Estimates from a network trained on simulations for real and hypothetical materials

ML-r2SCAN gives the Sn–As antisite pair in orthorhombic CuSnAs₂ [Pmn2₁] (charge: 0) a formation energy of a close antisite pair of 0.68 eV.
ML-r2SCAN+rVV10 predicts that cubic Tc₃Ru₈Al₃Ca₂ [Pm3̄m] has a ΔE_f of -0.20 eV per atom.